{"formula": "trigonal Pd₃Ge₂S₈", "sg": "P-3m1", "case": "migration of the Pd vacancy, ion charge: 2, path: the easiest", "xc": "ML-HSE06 on a learned potential's paths", "E_mig [eV]": 1.4}